# Neural-network predictions for real and hypothetical materials (not first-principles results)

With ML-PBEsol, we obtain for FeIr$_7$ intermetallic (P4/ncc, #130) a resistivity at 300 K of 16.6 μΩ cm.
Calculations on ruthenium germanide (Ru$_2$Ge) (Pmmn, #59) with ML-r2SCAN yield a resistivity at 300 K of 39.9 μΩ cm.
Calculations on Ca$_2$MgAu$_2$ intermetallic (Immm, #71) with ML-r2SCAN yield a resistivity at 300 K of 13.8 μΩ cm.
With ML-r2SCAN, we obtain for FeCrNb$_3$Np$_4$Te$_6$ (Cm, #8) a resistivity at 300 K of 163 μΩ cm.
Calculations on MnRh$_3$ intermetallic (Pm$\bar{3}$m, #221) with ML-PBEsol yield a resistivity at 300 K of 20.7 μΩ cm.
Calculations on YSc$_3$Al$_2$Ir$_3$ intermetallic (Cc, #9) with ML-PBEsol+SOC yield a resistivity at 300 K of 113 μΩ cm.
Calculations on LaCr2Ge2 (I4/mmm) with ML-PBEsol yield a resistivity at 300 K of 65 μΩ cm.
With ML-r2SCAN, we obtain for indium germanide (In$_7$Ge$_3$) (C2/m, #12) a resistivity at 300 K of 34.8 μΩ cm.
With ML-PBEsol+SOC, we obtain for Th10Zr5Ga3C9 (R-3m) a resistivity at 300 K of 77 μΩ cm.
Calculations on ThTaFe$_4$ intermetallic (P4/mmm, #123) with ML-PBEsol yield a resistivity at 300 K of 39.2 μΩ cm.
With ML-r2SCAN, we obtain for Ta5AlAs (P4/mmm) a resistivity at 300 K of 54 μΩ cm.
Calculations on CaLaSn (I4/mmm) with ML-r2SCAN yield a resistivity at 300 K of 116 μΩ cm.
With ML-PBEsol, we obtain for zirconium zinc silicide (Zr$_5$Zn$_4$Si$_4$) (I4/m, #87) a resistivity at 300 K of 42.4 μΩ cm.
Calculations on barium zinc nitride (Ba$_4$Zn$_4$N) (I4/mmm, #139) with ML-r2SCAN yield a resistivity at 300 K of 112 μΩ cm.
With ML-r2SCAN, we obtain for GdTl intermetallic (Pm$\bar{3}$m, #221) a resistivity at 300 K of 39.2 μΩ cm.
With ML-PBEsol, we obtain for HfPd$_6$Mo$_5$ intermetallic (P3m1, #156) a resistivity at 300 K of 33.8 μΩ cm.
With ML-r2SCAN, we obtain for iron cobalt selenide (FeCoSe$_8$) (I4mm, #107) a resistivity at 300 K of 88 μΩ cm.
With ML-r2SCAN, we obtain for TmNi₄Mg (F4̄3m) a resistivity at 300 K of 14.3 μΩ cm.
Calculations on MgSn (Cmcm) with ML-PBEsol+SOC yield a resistivity at 300 K of 21.0 μΩ cm.
With ML-r2SCAN, we obtain for Ir2GeTe (Pmc21) a resistivity at 300 K of 42.1 μΩ cm.
With ML-PBEsol, we obtain for Ti$_{12}$V$_3$In$_3$Sn intermetallic (P$\bar{1}$, #2) a resistivity at 300 K of 247 μΩ cm.
With ML-r2SCAN, we obtain for magnesium chromium gallium germanide (Mg$_8$CrGa$_2$Ge$_5$) (Amm2, #38) a resistivity at 300 K of 70 μΩ cm.
Calculations on cobalt nickel antimonide (CoNi$_2$Sb$_6$) (P$\bar{3}$1m, #162) with ML-PBEsol yield a resistivity at 300 K of 19.8 μΩ cm.
Calculations on LuZn$_2$ intermetallic (P6$_3$/mmc, #194) with ML-PBEsol yield a resistivity at 300 K of 32.6 μΩ cm.
With ML-r2SCAN, we obtain for ordered Mg$_{1.5}$Zn$_{0.5}$Pd (P4/mmm, #123) a resistivity at 300 K of 6.7 μΩ cm.
Calculations on La$_2$VNbIn$_2$ intermetallic (Cmmm, #65) with ML-PBEsol yield a resistivity at 300 K of 126 μΩ cm.
Calculations on yttrium selenide (YSe$_3$) (Cmcm, #63) with ML-PBEsol yield a resistivity at 300 K of 17.4 μΩ cm.
With ML-r2SCAN, we obtain for calcium cobalt germanide (CaCo$_6$Ge$_6$) (Immm, #71) a resistivity at 300 K of 36.6 μΩ cm.
With ML-PBEsol+SOC, we obtain for Chevrel-phase PrMo<sub>6</sub>S<sub>8</sub> a resistivity at 300 K of 204 μΩ cm.
Calculations on Hf6RePb2 (P2221) with ML-PBEsol yield a resistivity at 300 K of 174 μΩ cm.
Calculations on SrY3Zn16 (Cmcm) with ML-r2SCAN yield a resistivity at 300 K of 38.2 μΩ cm.
With ML-r2SCAN, we obtain for MgAl$_3$ intermetallic (Pm$\bar{3}$m, #221) a resistivity at 300 K of 3.55 μΩ cm.